Within ML-r²SCAN+U, Ba₃Nb₂MoO₉ (No. 164) is found to have a vibrational free energy F_vib at T = 298 K of 24 meV/atom. Within ML-r2SCAN, Ti₂Si (No. 140) is found to have a vibrational free energy F_vib at T = 298 K of 22 meV/atom. Within ML-r²SCAN+rVV10, C₆H₄MnN₆S₂ (No. 11) is found to have a vibrational free energy F_vib at T = 298 K of 129 meV/atom. Ba₂PdTiO₆ (No. 225) was studied in ML-r2SCAN, where its vibrational free energy F_vib at T = 298 K equals 27 meV/atom. BeSiSbP (No. 24) was studied in ML-r2SCAN, where its vibrational free energy F_vib at T = 298 K equals 25 meV/atom. Within ML-r²SCAN+rVV10, Ca₃SrTe₄ (No. 123) is found to have a vibrational free energy F_vib at T = 298 K of -49 meV/atom. Within ML-r2SCAN, Ba4CaSn2Ge3O15 (Pmc21) is found to have a vibrational free energy F_vib at T = 298 K of 26 meV/atom. Within ML-r2SCAN, MgPd₂Bi (No. 225) is found to have a vibrational free energy F_vib at T = 298 K of -62 meV/atom. Mg₃HgSe₄ (No. 215) was studied in ML-r²SCAN+rVV10, where its vibrational free energy F_vib at T = 298 K equals -31 meV/atom. GdWB₄ (No. 55) was studied in ML-r2SCAN, where its vibrational free energy F_vib at T = 298 K equals 65 meV/atom. Within ML-r2SCAN, SrSeS3 (Pnma) is found to have a vibrational free energy F_vib at T = 298 K of -22 meV/atom. Within ML-r2SCAN, rubidium metatitanate (Rb₂TiO₃) (No. 63) is found to have a vibrational free energy F_vib at T = 298 K of 4 meV/atom. SiTc (No. 221) was studied in ML-r2SCAN, where its vibrational free energy F_vib at T = 298 K equals 13 meV/atom. U₃Zn₄TePt₄O₂₄ (No. 1) was studied in ML-r²SCAN+U, where its vibrational free energy F_vib at T = 298 K equals 37 meV/atom. Ba₃HCBrCl₂ (No. 62) was studied in ML-r2SCAN, where its vibrational free energy F_vib at T = 298 K equals -16 meV/atom. ZnHf₂O₅ (No. 63) was studied in ML-r2SCAN, where its vibrational free energy F_vib at T = 298 K equals 31 meV/atom. Lu₈Te₃SeO₈ (No. 4) was studied in ML-r2SCAN, where its vibrational free energy F_vib at T = 298 K equals -2 meV/atom. Within ML-r²SCAN+rVV10, Ba2AlGeP (P21/m) is found to have a vibrational free energy F_vib at T = 298 K of -39 meV/atom. Sr₃Ir₄Sc₄ (No. 217) was studied in ML-r2SCAN, where its vibrational free energy F_vib at T = 298 K equals -43 meV/atom. Within ML-r²SCAN+rVV10, La4WS10 (P-3) is found to have a vibrational free energy F_vib at T = 298 K of -15 meV/atom. copper(II) diselenite (CuSe₂O₅) (No. 15) was studied in ML-r²SCAN+rVV10, where its vibrational free energy F_vib at T = 298 K equals 33 meV/atom. LaScS₃ (No. 119) was studied in ML-r²SCAN+rVV10, where its vibrational free energy F_vib at T = 298 K equals -11 meV/atom. Ni₄GeB₃ (No. 11) was studied in ML-r2SCAN, where its vibrational free energy F_vib at T = 298 K equals 34 meV/atom. Within ML-r2SCAN, TmWO₄Cl (No. 2) is found to have a vibrational free energy F_vib at T = 298 K of 23 meV/atom. Within ML-r2SCAN, Th(SeO₄)(OH)₂ (No. 62) is found to have a vibrational free energy F_vib at T = 298 K of 85 meV/atom. Within ML-r²SCAN+rVV10, Ba₄Se₃S (No. 166) is found to have a vibrational free energy F_vib at T = 298 K of -56 meV/atom. Mg₂OsBr₆Cl₁₄ (No. 6) was studied in ML-r²SCAN+rVV10, where its vibrational free energy F_vib at T = 298 K equals -33 meV/atom. Sc₅Pd₂Ga₅ (No. 71) was studied in ML-r2SCAN, where its vibrational free energy F_vib at T = 298 K equals -24 meV/atom. dysprosium trihydroxide (Dy(OH)₃) (No. 176) was studied in ML-r2SCAN, where its vibrational free energy F_vib at T = 298 K equals 144 meV/atom. Within ML-r2SCAN, SrCaYb₃Al₇O₁₇ (No. 4) is found to have a vibrational free energy F_vib at T = 298 K of 54 meV/atom. Within ML-r2SCAN, Zn₂Si₂Pt₃O₁₂ (No. 115) is found to have a vibrational free energy F_vib at T = 298 K of 61 meV/atom. Within ML-r2SCAN, AgPt₂MnS₄ (No. 111) is found to have a vibrational free energy F_vib at T = 298 K of -15 meV/atom.